Estimates, from a fitted model

# ML-estimated volume per atom [Å³]; ML-estimated highest Raman-active frequency [cm⁻¹]
cubic AsMg₃ (Pm-3m) | 21.2, 273
BiBaRb₃P₄Se₁₄ | 30.1, 447
cubic Ca₀.₂₉Sr₀.₇₁F₂ (Fm-3m) | 15.45, 355
SbH₉C₃ | 11.09, 3184
Na2SbF5 | 14.98, 514
TiIn2Ir (Fm-3m) | 18.05, 231
Mg0.09V0.01Cu0.4Zn0.5Fe2O4 | 10.64, 693
monoclinic SiBH₃CCl₅O (P2₁/m) | 19.23, 2506
YLiNaF₅ | 12.29, 543
Rb₀.₂₃Cs₀.₇₇F | 25.8, 172
RhSn₅Ho | 23.4, 201
RbTiC₂H₁₀Hg₂ | 12.57, 2290
O2AgAs | 14.91, 744
Zn₃Al₇Dy | 17.30, 334
Cs3NbHOF7 | 19.42, 1364
YK₃B₂S₆ | 24.5, 928
GaOF | 10.78, 763
tetragonal AuTl₃Lu (I4mm) | 24.2, 142
TaMn6Ge6 | 13.91, 339
TaCsSi₃O₉ | 15.11, 1166
ZnNi₀.₉Pt₀.₁ | 12.38, 255
KPrPtSe4 | 26.9, 237
orthorhombic NdHC₃S₆ (Pna2₁) | 19.86, 2211
LaSbIr₂ | 20.8, 201